Compound; Symmetry; Case; Functional; Remark; Result
Ag2Ga2Te3Se; C2; Se vacancy, in the growth that favours it most; ML-r²SCAN+rVV10 with HSE06 band edges; further charges may be stable; formation energy with the Fermi level at midgap 1.72 eV
TiV2W(0 1 0) slab; Immm; -; ML-r²SCAN; -; work function Φ 4.69 eV
CrN2F5; Immm; -; ML-r²SCAN and r²SCAN+rVV10; -; high-frequency dielectric constant ε∞ 2.23
HfH2/Ga2AsP(001); -; -; ML-r²SCAN; -; γ_int 0.70 J m-2
Ag2HAsO4; P3_112; -; ML-r²SCAN; -; electron effective mass m* 0.40 m₀
KF(100) [Fm-3m]/BeF2(10-11) [P3_121] stack; -; -; ML-r²SCAN+rVV10 with HSE06 band edges; -; valence band offset ΔEv (positive if lower in BeF2) 3.17 eV
non-crystalline GeAsS (atomic ratio Ge:As:S = 9:16:75); -; -; ML-r²SCAN+D3; a learned potential made the glass; E_form -0.07 eV/atom
YZr2Au; P4mm; -; ML-r²SCAN; -; Drude plasma energy ħΩ_p 3.42 eV
amorphous Ti59Ba24Si9Bi8 oxide; -; -; ML-r²SCAN+rVV10; a learned potential made the glass; Young's modulus 76 GPa
SiAg2GePd2S6; P1; -; ML-r²SCAN+rVV10; -; compression modulus 60 GPa
GaAs0.5Sb0.5/In0.25Al0.75As on InP(110); -; -; ML-HSE06 + SOC; this method failed a lab check; conduction band offset ΔEc (positive if lower in GaAs0.5Sb0.5) 0.29 eV
BaCaGa10; Cmcm; -; ML-r²SCAN; -; shear modulus 22.8 GPa
Ca8Ni5Sb6(01-12) slab; P-3; -; ML-r²SCAN+rVV10; -; work function Φ 3.53 eV
ZnSnO3 (zinc metastannate); R3c; at 300 K; ML-r²SCAN; -; κ_lat without phonon-isotope scattering 8.3 W/m-K
Cs2GeSe3; Cmce; -; ML-HSE; -; high-frequency dielectric constant ε∞ 4.02
YCaIn4O8; R3m; -; ML-r²SCAN; -; formation enthalpy -2.27 eV/atom